Approximate values from a learned model for materials that may not exist (not calculations)

According to ML-DFT-r2SCAN, Ca3Zn2Ni4As6 (I4/mmm) has a minimum principal-axis bare plasma energy ħω_p,min of 2.6 eV. According to ML-r²SCAN+rVV10 with HSE06 band edges, a Sb-on-Al antisite (Sb(Al)) in ordered Ga₀.₇₅Al₀.₂₅Sb (I-42m) (in the growth regime where the defect forms most readily) (remark: further charges may be stable) has a ΔEf(q = 0) with the Fermi energy at the VBM of 1.7 eV. At the ML-r²SCAN+rVV10 level, monoclinic V₂O₅(001) on a cubic LaPt₂(111) substrate shows a shortest distance across the interface of 2.1 Å. According to ML-r²SCAN+rVV10 with HSE06 band edges, R-3m Ge4As2Te7(0001) on P63mc MgTe(11-20) has a conduction-band offset (Ge₄As₂Te₇ minus MgTe) of -1.9 eV.